ML-r2SCAN with HSE06's shift gives Ge0.13As0.1Se0.77 glass (remark: a learned potential made the glass; this method failed a lab check) a predicted Tauc gap of 1.68 eV.
ML-r2SCAN with HSE06's shift predicts that Si0.52Nb0.48O2.24 glass (remark: a learned potential made the glass; this method failed a lab check) has a predicted Tauc gap of 4.58 eV.
ML-r2SCAN with HSE06's shift gives amorphous Ni61Pb39 oxide (remark: a learned potential made the glass; this method failed a lab check) a predicted Tauc gap of 2.85 eV.
ML-r2SCAN with HSE06's shift predicts that Hf0.38Al0.37Ca0.25O1.565 glass (remark: a learned potential made the glass; this method failed a lab check) has a predicted Tauc gap of 5.74 eV.
ML-r2SCAN with HSE06's shift gives amorphous B69Ga19Zr12 oxide (remark: a learned potential made the glass; this method failed a lab check) a predicted Tauc gap of 5.93 eV.
ML-r2SCAN with HSE06's shift gives TaOxNy glass (O:N = 78:22) (remark: a learned potential made the glass; this method failed a lab check) a predicted Tauc gap of 3.64 eV.
ML-r2SCAN with HSE06's shift predicts that Hf0.61La0.27Al0.12O1.805 glass (remark: a learned potential made the glass; this method failed a lab check) has a predicted Tauc gap of 5.56 eV.
ML-r2SCAN with HSE06's shift predicts that Si0.23As0.61Sb0.16 glass (remark: a learned potential made the glass; this method failed a lab check) has a predicted Tauc gap of 0.74 eV.
ML-r2SCAN with HSE06's shift gives amorphous Sb49Sn51 (remark: a learned potential made the glass; this method failed a lab check) a predicted Tauc gap of 0.48 eV.
ML-r2SCAN with HSE06's shift gives B0.69Al0.24Ba0.07O1.465 glass (remark: a learned potential made the glass; this method failed a lab check) a predicted Tauc gap of 7.09 eV.
ML-r2SCAN with HSE06's shift predicts that Si0.68Mg0.2Al0.12O1.74 glass (remark: a learned potential made the glass; this method failed a lab check) has a predicted Tauc gap of 6.48 eV.
ML-r2SCAN with HSE06's shift gives Ge0.44As0.26Se0.3 glass (remark: a learned potential made the glass; this method failed a lab check) a predicted Tauc gap of 0.63 eV.
ML-r2SCAN with HSE06's shift predicts that Hf0.61Mg0.39O1.61 glass (remark: a learned potential made the glass; this method failed a lab check) has a predicted Tauc gap of 5.59 eV.
ML-r2SCAN with HSE06's shift predicts that La0.47Nb0.34Zn0.19O1.745 glass (remark: a learned potential made the glass; this method failed a lab check) has a predicted Tauc gap of 4.60 eV.
ML-r2SCAN with HSE06's shift predicts that Sb0.17Te0.52Se0.31 glass (remark: a learned potential made the glass; this method failed a lab check) has a predicted Tauc gap of 0.65 eV.
ML-r2SCAN with HSE06's shift gives amorphous Ta53Zr36Ti11 oxide (remark: a learned potential made the glass; this method failed a lab check) a predicted Tauc gap of 4.54 eV.
ML-r2SCAN with HSE06's shift predicts that amorphous Ga14Nb10S76 (remark: a learned potential made the glass; this method failed a lab check) has a predicted Tauc gap of 1.62 eV.
ML-r2SCAN with HSE06's shift predicts that Sn0.16Si0.13Te0.71 glass (remark: a learned potential made the glass; this method failed a lab check) has a predicted Tauc gap of 0.52 eV.
ML-r2SCAN with HSE06's shift gives In0.67W0.19Zn0.14O1.715 glass (remark: a learned potential made the glass; this method failed a lab check) a predicted Tauc gap of 3.18 eV.
ML-r2SCAN with HSE06's shift gives ScZnOxNy glass (Sc:Zn = 84:16, O:N = 25:75) (remark: a learned potential made the glass; this method failed a lab check) a predicted Tauc gap of 2.92 eV.
ML-r2SCAN with HSE06's shift gives amorphous Si77Mg20Mo3 oxide (remark: a learned potential made the glass; this method failed a lab check) a predicted Tauc gap of 5.13 eV.
ML-r2SCAN with HSE06's shift predicts that SiAlOxNy glass (Si:Al = 93:7, O:N = 15:85) (remark: a learned potential made the glass; this method failed a lab check) has a predicted Tauc gap of 4.72 eV.
ML-r2SCAN with HSE06's shift predicts that Hf0.38P0.21Zr0.21Ti0.2O2.105 glass (remark: a learned potential made the glass; this method failed a lab check) has a predicted Tauc gap of 4.43 eV.
ML-r2SCAN with HSE06's shift predicts that Si0.78Al0.16Zr0.06O1.92 glass (remark: a learned potential made the glass; this method failed a lab check) has a predicted Tauc gap of 6.02 eV.
ML-r2SCAN with HSE06's shift predicts that amorphous Mg80Hf7Al7Zr6 oxynitride with 12% N (remark: a learned potential made the glass; this method failed a lab check) has a predicted Tauc gap of 4.05 eV.
ML-r2SCAN with HSE06's shift predicts that Si0.49La0.43Ti0.08O1.785 glass (remark: a learned potential made the glass; this method failed a lab check) has a predicted Tauc gap of 4.82 eV.
ML-r2SCAN with HSE06's shift predicts that Ge0.5Sb0.13Se0.23S0.14 glass (remark: a learned potential made the glass; this method failed a lab check) has a predicted Tauc gap of 0.53 eV.
ML-r2SCAN with HSE06's shift gives amorphous Si54Al30B16 oxynitride with 54% N (remark: a learned potential made the glass; this method failed a lab check) a predicted Tauc gap of 5.02 eV.
ML-r2SCAN with HSE06's shift gives Sn0.37Te0.63 glass (remark: a learned potential made the glass; this method failed a lab check) a predicted Tauc gap of 0.36 eV.
ML-r2SCAN with HSE06's shift predicts that amorphous Si83Mo17 oxynitride with 50% N (remark: a learned potential made the glass; this method failed a lab check) has a predicted Tauc gap of 3.47 eV.
ML-r2SCAN with HSE06's shift gives Ge0.24Sb0.25Te0.26Se0.25 glass (remark: a learned potential made the glass; this method failed a lab check) a predicted Tauc gap of 0.66 eV.
ML-r2SCAN with HSE06's shift predicts that AlBGeOxNy glass (Al:B:Ge = 41:30:29, O:N = 67:33) (remark: a learned potential made the glass; this method failed a lab check) has a predicted Tauc gap of 4.40 eV.